At the ML-r2SCAN with HSE06's shift level, a-Zr0.87Y0.13O0.988N0.632 (remark: a learned potential made the glass; this method failed a lab check) shows an estimated Tauc gap of 3.2 eV. At the ML-r2SCAN with HSE06's shift level, a-Zr22Ta9Se40S29 (remark: a learned potential made the glass; this method failed a lab check) shows an estimated Tauc gap of 2.0 eV. According to ML-r2SCAN with HSE06's shift, amorphous Ti91Fe9 oxide (remark: a learned potential made the glass; this method failed a lab check) has an estimated Tauc gap of 3.9 eV. According to ML-r2SCAN with HSE06's shift, a-(SiO2)0.93(HfO2)0.07 (remark: a learned potential made the glass; this method failed a lab check) has an estimated Tauc gap of 6.9 eV. At the ML-r2SCAN with HSE06's shift level, a-Zr9As4Te18Se69 (remark: a learned potential made the glass; this method failed a lab check) shows an estimated Tauc gap of 1.1 eV. According to ML-r2SCAN with HSE06's shift, amorphous Si62Ca30B8 oxynitride with 8% N (remark: a learned potential made the glass; this method failed a lab check) has an estimated Tauc gap of 6.1 eV. At the ML-r2SCAN with HSE06's shift level, a-GeO0.8N0.8 (remark: a learned potential made the glass; this method failed a lab check) shows an estimated Tauc gap of 3.2 eV. At the ML-r2SCAN with HSE06's shift level, a-(TiO2)0.592(Ta2O5)0.282(Al2O3)0.127 (remark: a learned potential made the glass; this method failed a lab check) shows an estimated Tauc gap of 4.3 eV. According to ML-r2SCAN with HSE06's shift, a-(Al2O3)0.226(GeO2)0.403(SiO2)0.34(La2O3)0.031 (remark: a learned potential made the glass; this method failed a lab check) has an estimated Tauc gap of 5.4 eV. At the ML-r2SCAN with HSE06's shift level, a-Al27P40S33 (remark: a learned potential made the glass; this method failed a lab check) shows an estimated Tauc gap of 2.2 eV. At the ML-r2SCAN with HSE06's shift level, amorphous Si69Ti22B9 oxide (remark: a learned potential made the glass; this method failed a lab check) shows an estimated Tauc gap of 5.0 eV. According to ML-r2SCAN with HSE06's shift, a-Ge36As23Se41 (remark: a learned potential made the glass; this method failed a lab check) has an estimated Tauc gap of 1.0 eV.